Estimates, from a fitted model

# ML-estimated heat conductivity [W/(m K)]; ML-estimated atomic volume [Å^3]
Ce₂Mo: 9.6, 25.7
MgBe2Te3: 9.4, 25.5
Zn₃GaS₄Br: 2.40, 21.5
K₄SrGe₃O₉: 1.58, 16.95
Mn3Si2 [Pnma]: 8.7, 12.33
H₂Se₂Zn: 2.81, 19.75
Ga₅AgS₈: 1.92, 21.5
TmSbPt: 3.01, 22.7